Values estimated by a neural network for materials that may not exist (not calculations)

ML-r2SCAN meta-GGA gives Sr2AlNbO6 (space group Fm-3m) a m_h of 1.72 mₑ.

ML-r²SCAN+U+rVV10 predicts that VSnCsCl6 (space group P312) has a m_h of 4.1 mₑ.

ML-r2SCAN meta-GGA predicts that PuGaAl2O8 (space group Pnma) has a m_h of 2.65 mₑ.

ML-r²SCAN+U gives AlScTeO6 (space group P-31c) a m_h of 4.0 mₑ.

ML-r2SCAN meta-GGA predicts that Sr2As3O9I (space group P-3) has a m_h of 2.14 mₑ.

ML-r2SCAN meta-GGA predicts that Sr2GeO4 (space group P21/c) has a m_h of 7.9 mₑ.

ML-r²SCAN+U predicts that CeCl2F (space group Cm) has a m_h of 43 mₑ.

ML-r2SCAN meta-GGA gives PbRb4O4 (space group P-1) a m_h of 12.7 mₑ.

ML-r2SCAN meta-GGA gives NpO2(IO3) (space group Pna21) a m_h of 14.5 mₑ.

ML-r²SCAN+rVV10 gives K2Po3 (space group Cmc21) a m_h of 0.75 mₑ.

ML-r2SCAN meta-GGA gives Li4ZnAs2O8 (space group P21/c) a m_h of 8.4 mₑ.

ML-r2SCAN meta-GGA gives Zr4Li8Sr8Se15S5 (space group Pc) a m_h of 0.97 mₑ.

ML-r²SCAN+rVV10 predicts that Cr20H22Cl2N2O6CuS2 (space group P-1) has a m_h of 18.9 mₑ.

ML-r²SCAN+rVV10 gives SnZnK2Te4 (space group I-42m) a m_h of 0.71 mₑ.

ML-r²SCAN+rVV10 gives PtAg2S3 (space group C2/m) a m_h of 0.85 mₑ.

ML-r²SCAN, averaged at 300 K, over all directions gives Nd2W3O12 (neodymium tungstate) (space group Pbcn) a ⟨m_h*⟩ of 11.6 mₑ.